Approximate values from a learned model for possibly hypothetical materials (not simulated directly)

compound & space group & method & elastic constant (C44) [GPa] \\
\hline
CoNi$_3$Sr$_2$Si$_2$ & P3m1 & ML-r²SCAN & 20.2 \\
MgFe$_2$Sb$_2$Pd & P2/c & ML-r²SCAN & 29.5 \\
ZnCu$_2$Nb & P4/mmm & ML-r²SCAN & 93.7 \\
Mn$_3$NbHf$_2$ & P4/mmm & ML-r²SCAN & 57.2 \\